Machine-learning estimates for known or invented materials (not simulated directly):

With ML-DFT (r2SCAN), we obtain for WRb3N3 (space group Cmcm, no. 63) a CBM effective mass of 0.66 mₑ.

With ML-r2SCAN+rVV10, we obtain for C29H29NO8S2 (space group P1, no. 1) a CBM effective mass of 11.7 mₑ.

With ML-r2SCAN+rVV10, we obtain for Cs2CuBrCl6 (space group I4/mmm) a CBM effective mass of 0.40 mₑ.

Calculations on Al2Mg2O5 (space group Cm, no. 8) with ML-DFT (r2SCAN) yield a CBM effective mass of 0.42 mₑ.

Calculations on Pb5As3O12I (space group P63/m, no. 176) with ML-DFT (r2SCAN) yield a CBM effective mass of 0.57 mₑ.

Calculations on TlBiSe2 (space group R-3m) with ML-r2SCAN+rVV10 yield a CBM effective mass of 0.150 mₑ.

With ML-r2SCAN+U, we obtain for InMn2BiO6 (space group R3, no. 146) a CBM effective mass of 1.17 mₑ.

Calculations on Cd3Te8W3S4 (space group R3m, no. 160) with ML-r2SCAN+rVV10 yield a CBM effective mass of 0.67 mₑ.

Calculations on V4Sb3AsO16 (space group P4/ncc) with ML-r2SCAN+rVV10 yield a CBM effective mass of 3.3 mₑ.

Calculations on NaInTe3Pb10O19 (space group Imma) with ML-DFT (r2SCAN) yield a CBM effective mass of 0.60 mₑ.

Calculations on P14H21FO4 (space group P-1, no. 2) with ML-r2SCAN+rVV10 yield a CBM effective mass of 3.9 mₑ.

With ML-DFT (r2SCAN), we obtain for Ra3Zr2S7 (space group I4/mmm) a CBM effective mass of 0.276 mₑ.

With ML-DFT (r2SCAN), we obtain for TiBe2O4 (space group P4122, no. 91) a CBM effective mass of 3.4 mₑ.

With ML-DFT (r2SCAN), we obtain for Ta2CaCs2O7 (space group I4/mmm, no. 139) a CBM effective mass of 0.49 mₑ.

With ML-DFT (r2SCAN), we obtain for Ra2InO3I (space group P1) a CBM effective mass of 0.32 mₑ.

Calculations on RbSi3GaO8 (space group C2) with ML-DFT (r2SCAN) yield a CBM effective mass of 0.50 mₑ.

Calculations on C12H20CoN2O12 (space group P-1, no. 2) with ML-r2SCAN+U+rVV10 yield a CBM effective mass of 8.8 mₑ.

Calculations on CsSn5Cl11 (space group C2/m) with ML-r2SCAN+rVV10 yield a CBM effective mass of 0.79 mₑ.

Calculations on MoV2PrBa3O12 (space group P21, no. 4) with ML-r2SCAN+U yield a CBM effective mass of 10.2 mₑ.

With ML-r2SCAN+rVV10, we obtain for P16H4F10Rh4 (space group P-1) a CBM effective mass of 2.07 mₑ.

With ML-r2SCAN+U+rVV10, we obtain for FeMnFrCl6 (space group P312, no. 149) a CBM effective mass of 17.1 mₑ.

Calculations on TcSr4Br10 (space group R-3m, no. 166) with ML-DFT (r2SCAN) yield a CBM effective mass of 10.1 mₑ.

Calculations on AuNa2RbO2 (space group Pnnm, no. 58) with ML-DFT (r2SCAN) yield a CBM effective mass of 1.15 mₑ.

With ML-r2SCAN+rVV10, we obtain for C7H6BrF (space group Pna21, no. 33) a CBM effective mass of 4.1 mₑ.